{"formula": "NiGe on ZnTe(001)", "xc": "ML-r2SCAN", "interface energy [J/m²]": 1.24}
{"formula": "Sr26ThN27Se9", "sg": "P3m1", "case": "(11-20) surface", "xc": "ML-r2SCAN", "surface energy [J/m²]": 0.73}
{"formula": "1L MoSSe (S side down)/Au(110)", "xc": "ML-r2SCAN+rVV10", "unrelaxed work of separation [J/m²]": 0.83}
{"formula": "amorphous Ta17.3Si15.4O53.8N13.5", "xc": "an ML model of a learned potential", "density [g/cm³]": 5.10}